These calculated values have been blurred a little, so none is exact.

When a Σ17(410) grain boundary in W with F in hole 2 and S in hole 3 and O for its roomy atom is treated with approximate r2SCAN, the segregation energy per defect is about -3.25 eV.
If you need the hole barrier from the lower sheet into the upper for a WSTe/MoSSe heterobilayer (remark: this method failed a lab check: barrier for holes), approximate r²SCAN+rVV10 with HSE06 band edges gives about -0.84 eV.
Approximate HSE06 | the fluorine-phosphorus pair (F(i)–P(N)) in wurtzite gallium(III) nitride | metastable transition level below conduction band (0/-1) | 1.9 eV
Here the work of separation for monoclinic MoO2(10-1) on a cubic NiAl(110) substrate is given by approximate r²SCAN+rVV10 as about 1.71 J/m².
Checked the approximate r²SCAN with HSE06 band edges electron barrier for CoSi on 3C-SiC(110) (remark: this method failed its lab check) and got about 0.60 eV.
When vacancy-mediated nitrogen diffusion on the silicon sublattice in 3C-carborundum (charge state -1, unpaired electrons: 2) is treated with approximate HSE06, the migration barrier (in all three dimensions) is 5.66 eV.
For Sn solute in hcp Co at 700 K, approximate r2SCAN gives the segregation energy at the deepest site as -0.2 eV.
Estimated hole barrier from the lower sheet into the upper for a BiOCl/antimonene heterobilayer (remark: this method failed a lab check: barrier for holes) (approximate r²SCAN+rVV10 with HSE06 band edges): about 3.70 eV.
Approximate r²SCAN with hybrid band edges | the a-Pr0.5Si0.5O1.07N0.46/GaN interface (remark: a learned potential made the glass; 4f levels left out) | hole barrier | about -0.31 eV
